# Machine-learning estimates for real and hypothetical materials (not simulated directly)

1. cubic Ca₂Se₄Ti in Fd3̄m, #227, (2 1 1) facet: ML-r2SCAN+rVV10 ionization potential 5.2 eV
2. monoclinic AgBr₄Ca in P2₁/c, #14, (1 0 2̄) facet: ML-r2SCAN+rVV10 ionization potential 7.0 eV
3. tetragonal AlOsReSi₂ in I4mm, #107, (1 1 0) facet: ML-r2SCAN ionization potential 4.7 eV
4. hexagonal AlN in P6₃mc, #186, (101̄0) facet: ML-r2SCAN ionization potential 5.6 eV
5. orthorhombic CsF₆GaMg in Imma, #74, (1 0 1) facet: ML-r2SCAN ionization potential 7.6 eV
6. rhombohedral Cs₃CuTe₂ in R3̄c, #167, (112̄0) facet: ML-r2SCAN+rVV10 ionization potential 2.9 eV
7. orthorhombic CaFS₂Sb in Pca2₁, #29, (1 0 0) facet: ML-r2SCAN+rVV10 ionization potential 5.3 eV
8. orthorhombic Ag₂KS₄Ta in Ama2, #40, (0 1 0) facet: ML-r2SCAN+rVV10 ionization potential 5.3 eV
9. tetragonal H₂N₂O₄Si₃ in P4/mmm, #123, (1 0 3) facet: ML-r2SCAN ionization potential 6.3 eV
10. rhombohedral Mg₄Se₃Te in R3m, #160, (101̄4) facet: ML-r2SCAN ionization potential 5.7 eV
11. monoclinic AgInSeTe in P2₁, #4, (1 0 0) facet: ML-r2SCAN ionization potential 5.5 eV
12. monoclinic Hg₂S₅Zn₃ in Cm, #8, (0 1 0) facet: ML-r2SCAN ionization potential 6.1 eV
13. orthorhombic MgNa₂SiTe₄ in Pmn2₁, #31, (0 1 0) facet: ML-r2SCAN+rVV10 ionization potential 4.8 eV
14. trigonal HgS₃Si in P3̄1m, #162, (0001) facet: ML-r2SCAN+rVV10 ionization potential 6.4 eV
15. MgGa3SiN5 in C2221, (011) surface: ML-r2SCAN ionization potential 5.4 eV
16. Ti4O7S in Pm, (101) surface: ML-r2SCAN+rVV10 ionization potential 6.8 eV
17. triclinic C₁₇H₁₆O₂S in P1̄, #2, (0 1 1) facet: ML-r2SCAN+rVV10 ionization potential 5.3 eV
18. monoclinic NiO₆Pr₂Ru in P2₁/c, #14, (0 1 0) facet: ML-r2SCAN+U (remark: 4f levels left out) ionization potential 4.9 eV
19. rhombohedral As₂Bi₆S₃Se₉ in R3̄m, #166, (0001) facet: ML-r2SCAN+rVV10 ionization potential 5.9 eV
20. La2MgTiTe6 in P21/c, (10-1) surface: ML-r2SCAN+rVV10 ionization potential 5.0 eV
21. Ag2PdF4 in P21/c, (011) surface: ML-r2SCAN ionization potential 6.2 eV
22. hexagonal GaMo₃NaO₈ in P6₃mc, #186, (101̄0) facet: ML-r2SCAN+U ionization potential 4.9 eV
23. rhombohedral La₂O₄Sr in R3̄m, #166, (011̄5) facet: ML-r2SCAN+rVV10 ionization potential 4.6 eV
24. rhombohedral Be₃₂NiTe₃₂ in R3m, #160, (112̄0) facet: ML-r2SCAN+rVV10 ionization potential 5.0 eV
25. tetragonal BaCaO₆Ti₂ in P4mm, #99, (1 1 0) facet: ML-r2SCAN ionization potential 6.1 eV
26. orthorhombic BeLi₄N₂O₂Si in Pmmn, #59, (1 1 2) facet: ML-r2SCAN ionization potential 3.9 eV
27. Ba4SF6 in P42/nmc, (201) surface: ML-r2SCAN ionization potential 4.1 eV
28. monoclinic MoO₄Sc in C2/c, #15, (0 1 0) facet: ML-r2SCAN ionization potential 4.9 eV
29. trigonal AlInS₅Zn₂ in P31m, #157, (0001) facet: ML-r2SCAN ionization potential 6.1 eV
30. pseudocubic CdIn₂Se₄, (1 0 2) facet: ML-r2SCAN ionization potential 6.0 eV
31. orthorhombic CrFeO₃ in Pnma, #62, (1 2 0) facet: ML-r2SCAN+U ionization potential 5.7 eV
32. monoclinic MgNbO₈P₂ in C2/m, #12, (1 0 1̄) facet: ML-r2SCAN ionization potential 5.2 eV